Tellurium on the iodine site in monoclinic ZrI₂ (zirconium(II) iodide) (space group #11) (in the growth that favours it most) was studied in ML-r2SCAN+rVV10 with HSE06 band edges (remark: further charges may be stable), where its formation energy ΔE_f with the Fermi level at the center of the bandgap equals 0.4 eV.
Indium on the magnesium site in triclinic CaMgP₂O₇ (calcium magnesium diphosphate) (space group #2) (in the growth that favours it most) was studied in ML-r2SCAN with HSE06 band edges (remark: further charges may be stable), where its formation energy ΔE_f with the Fermi level at the center of the bandgap equals 0.4 eV.